Ti$_{3}$Cu$_{4}$ contact to AlP (001) by ML-DFT-r2SCAN => specific interfacial energy -0.04 J/m^2
BaHf2PtBO2Sb [P4/nmm], (001) surface by ML-r2SCAN+rVV10 => surface energy γ 0.60 J/m^2
CsMgSiTe$_{3}$ [No. 14] by ML-DFT-HSE06 => estimated bandgap energy 2.70 eV
Al8Zn8S15 [Cmc21] by ML-DFT-r2SCAN => high-frequency relative permittivity 5.63
InP/AlP$_{0.25}$Sb$_{0.75}$ heterojunction, coherently strained to (001)-oriented InP by ML-HSE06 + SOC (remark: this method failed a lab check) => E$_{c}$(AlP$_{0.25}$Sb$_{0.75}$) - E$_{c}$(InP) 0.55 eV
Re(0001) on PbF2(110) (fluorite structure) by ML-r2SCAN+rVV10 (remark: this method failed a lab check) => ideal work of separation 0.77 J/m^2
Ca2Co4SbAs [P4/mmm], (101) surface by ML-DFT-r2SCAN => work function 3.28 eV
Y$_{3}$Si$_{5}$ contact to InP (100) by ML-DFT-r2SCAN => specific interfacial energy -0.08 J/m^2
C12H9O3PSe [P-1], C and H on each other's sites, charge: 0 by ML-DFT-r2SCAN => formation energy of a close antisite pair 1.09 eV
PdSb$_{2}$ contact to α-Ga$_{2}$O$_{3}$ (0001) by ML-DFT-r2SCAN => specific interfacial energy 1.48 J/m^2
CsCuZnHfN4 [Ama2] by ML-DFT-HSE06 => estimated bandgap energy 2.08 eV
Ca20Ga10Se2N3 [I41/amd] by ML-DFT-r2SCAN => electron-phonon resistivity at 300 K 99 micro-ohm cm
GaAs$_{0.625}$Sb$_{0.375}$/In$_{0.625}$Al$_{0.25}$Ga$_{0.125}$As$_{0.8125}$P$_{0.1875}$ heterojunction, coherently strained to (001)-oriented Si$_{0.375}$Ge$_{0.625}$ by ML-HSE06 + SOC (remark: this method failed a lab check) => E$_{v}$(GaAs$_{0.625}$Sb$_{0.375}$) - E$_{v}$(In$_{0.625}$Al$_{0.25}$Ga$_{0.125}$As$_{0.8125}$P$_{0.1875}$) 0.56 eV
La3BiSe6 [Pnnm], (010) surface, from the bulk band edges by ML-DFT-HSE06 => ionization energy 5.41 eV
LaAlO$_{3}$ (11$\bar{2}$0) (rhombohedral perovskite type)/Au (111) interface by ML-r2SCAN+rVV10 with HSE06 band edges => electron Schottky barrier 2.12 eV
cubic SrS (100) grown on SiO$_{2}$ (101) [P4$_{1}$2$_{1}$2] by ML-r2SCAN+rVV10 with HSE06 band edges => E$_{v}$(SrS) - E$_{v}$(SiO$_{2}$) 2.67 eV
1L MoSi$_{2}$N$_{4}$/TiC (100) by ML-r2SCAN+rVV10 => ideal work of separation (unrelaxed) 0.39 J/m^2
CsCl-type PrHg (110)/tetragonal CuInS$_{2}$ (110) by ML-r2SCAN+rVV10 (remark: this method failed a lab check) => ideal work of separation 1.86 J/m^2
ZrPtS$_{3}$ [No. 59] by ML-DFT-HSE06 => estimated bandgap energy 0.99 eV
ZrAu [No. 129] by ML-DFT-r2SCAN => electron-phonon resistivity at 300 K 16.2 micro-ohm cm
Na$_{3}$USn$_{2}$S$_{6}$ [No. 12] by ML-DFT-r2SCAN => modulus of elasticity in shear 22.1 GPa
MgBeZn$_{2}$Te$_{4}$ [No. 64], aluminum-for-beryllium substitution by ML-r2SCAN+rVV10 with HSE06 band edges (remark: further charges may be stable) => charge-state transition level (+1/0) referenced to the VBM 2.30 eV
CdTe/CdS$_{0.25}$Te$_{0.75}$ heterojunction, coherently strained to (001)-oriented MgS$_{0.0625}$Te$_{0.9375}$ by ML-HSE06 + SOC (remark: this method failed a lab check) => E$_{c}$(CdS$_{0.25}$Te$_{0.75}$) - E$_{c}$(CdTe) -0.29 eV
tetragonal BiOI (001) grown on SiC (100) [F$\bar{4}$3m] by ML-r2SCAN+rVV10 with HSE06 band edges => E$_{v}$(BiOI) - E$_{v}$(SiC) -0.93 eV
V$_{3}$Si$_{2}$Pt$_{3}$ [No. 25] by ML-DFT-r2SCAN => bulk modulus B 194 GPa
CoAl(110) on Nb2O5(111) (B-type pentoxide structure) by ML-r2SCAN+rVV10 with HSE06 band edges => electron Schottky barrier 0.44 eV
YInN2 [P3m1], (10-13) surface by ML-DFT-r2SCAN => ionization energy 4.06 eV
Ra$_{7}$SrAg$_{8}$Sb$_{7}$P [No. 194] by ML-r2SCAN+rVV10, quasi-harmonic to first order => r²SCAN orientation-averaged coefficient of linear thermal expansion at 300 K 15.9 10⁻⁶/K
Si$_{0.4375}$Ge$_{0.5625}$/Si$_{0.875}$Ge$_{0.125}$ heterojunction, coherently strained to (001)-oriented Si$_{0.25}$Ge$_{0.75}$ by ML-HSE06 + SOC (remark: this method failed a lab check) => E$_{c}$(Si$_{0.875}$Ge$_{0.125}$) - E$_{c}$(Si$_{0.4375}$Ge$_{0.5625}$) -0.41 eV
RbCuHfO$_{3}$ [No. 11] by ML-DFT-HSE06 => estimated bandgap energy 3.55 eV
wolfram (W) [No. 229], isolated Hf solute atom by ML-DFT-r2SCAN => impurity solution energy relative to its pure element -0.17 eV
CaFe$_{2}$(As$_{2}$O$_{7}$)$_{2}$ [No. 2] by ML-r2SCAN+U and HSE06 => high-frequency relative permittivity 3.36